Estimates from a network trained on simulations for real and hypothetical materials:

Calculations on SrMoO$_{4}$(101) covered by BeCl$_{2}$(10$\bar{1}$0) (P3$_{1}$21) with ML-r2SCAN+rVV10 yield a shortest distance across of 1.64 Å.

With ML-r2SCAN+rVV10, we obtain for KTbS$_{2}$(10$\bar{1}$4) covered by SiGe(110), coincidence cell 2 a shortest distance across of 2.24 Å.

Calculations on Pm-3m AuZn(100) on C2/m In2Si2O7(110) with ML-r2SCAN+rVV10 yield a shortest distance across of 1.97 Å.

Calculations on CdF$_{2}$(111) covered by NaInSe$_{2}$(10$\bar{1}$4) with ML-r2SCAN+rVV10 yield a shortest distance across of 2.23 Å.

With ML-r2SCAN+rVV10, we obtain for I41md NbP(001) on Cmcm V2B3(010) a shortest distance across of 2.45 Å.

Calculations on Pm-3m SrMg(100) on P21/m ZrS3(001) with ML-r2SCAN+rVV10 yield a shortest distance across of 2.49 Å.

With ML-r2SCAN+rVV10, we obtain for AlInN$_{2}$(110) [wurtzite (10-10)] covered by YB$_{12}$(110) a shortest distance across of 1.47 Å.

Calculations on BaO(100) covered by NaBr(100) with ML-r2SCAN+rVV10 yield a shortest distance across of 2.46 Å.

With ML-r2SCAN+rVV10, we obtain for P63/mmc Ru(0001) on P4/mmm NbRu(101) a shortest distance across of 2.56 Å.

Calculations on Ni$_{2}$In$_{3}$(01$\bar{1}$1) covered by FeCo(110) with ML-r2SCAN+rVV10 yield a shortest distance across of 2.44 Å.

With ML-r2SCAN+rVV10, we obtain for a Rb2PtCl6(111)/hexagonal CdS(10-10) stack a shortest distance across of 2.86 Å.

Calculations on cubic ZrO$_{2}$(110) covered by CeO$_{2}$(111), coincidence cell 2 with ML-r2SCAN+rVV10 yield a shortest distance across of 2.08 Å.

With ML-r2SCAN+rVV10, we obtain for SrSiO$_{3}$(11$\bar{1}$) covered by BaO$_{2}$H$_{2}$(001) a shortest distance across of 2.08 Å.

With ML-r2SCAN+rVV10, we obtain for cubic TaN(100) covered by Nb$_{6}$C$_{5}$(11$\bar{1}$) a shortest distance across of 2.13 Å.

Calculations on YPt(0001) (P6$_{3}$/mmc) covered by hexagonal GaN(0001)A with ML-r2SCAN+rVV10 yield a shortest distance across of 2.19 Å.

Calculations on Cmcm Sr3Sn2O7(100) on Pm-3m SrTiO3(110) with ML-r2SCAN+rVV10 yield a shortest distance across of 2.16 Å.

With ML-r2SCAN+rVV10, we obtain for BaNb$_{2}$Te$_{6}$(010) (Pbcn) covered by Rb$_{2}$PtC$_{2}$(10$\bar{1}$0) a shortest distance across of 3.49 Å.

With ML-r2SCAN+rVV10, we obtain for Fm-3m VN(100) on P42/mnm MgF2(100) a shortest distance across of 2.15 Å.

Calculations on CuAu$_{3}$(111) covered by BaMg$_{2}$Sb$_{2}$(0001) with ML-r2SCAN+rVV10 yield a shortest distance across of 2.60 Å.

Calculations on I4/m Ta4N5(001) on I-42d ZnSnAs2(110) with ML-r2SCAN+rVV10 yield a shortest distance across of 2.54 Å.

With ML-r2SCAN+rVV10, we obtain for MoO$_{3}$(100) covered by ZnTe(110) a shortest distance across of 2.29 Å.

Calculations on Na$_{2}$S$_{5}$(001) covered by NbAs(103) with ML-r2SCAN+rVV10 yield a shortest distance across of 2.35 Å.

Calculations on ScN(100) covered by Al(100) with ML-r2SCAN+rVV10 yield a shortest distance across of 1.96 Å.

With ML-r2SCAN+rVV10, we obtain for Cu(110) covered by TiGa$_{3}$(112), coincidence cell 3 a shortest distance across of 2.38 Å.